Calculated results with some random noise added

With approximate HSE06, we obtain for the first-neighbour pair formed by Ti substituting for Hf and Si substituting for Hf in monoclinic HfO2 (remark: some electrons of Si_Hf–Ti_Hf(-3) may be the host's own; Si_Hf–Ti_Hf(-4) may not be converged) a transition level below conduction band (-3/-4) of 0.57 eV. With approximate HSE06, we obtain for the Ni interstitial directly beside S substituting for Si in silicon a binding energy for E_F pinned at the valence band's top of 0.07 eV. With approximate r2SCAN, we obtain for interstitial vanadium diffusion in 4H-carborundum (P63mc, #186) (q=0, unpaired electrons: 1) (remark: The lowest form's or the saddle's largest moves, in the smaller cell and then in HSE06, add up to over 0.8 Å, so HSE06's value is less sure) a (0 0 1) in-plane migration barrier of 3 eV. Calculations on the N_O-V_Al complex in θ-Al2O3 with approximate HSE06 (remark: N_O–v_Al can rearrange into a lower defect) yield a defect-pair binding energy for N_O(+1) + v_Al(-1) → N_O–v_Al(0) of 3.19 eV.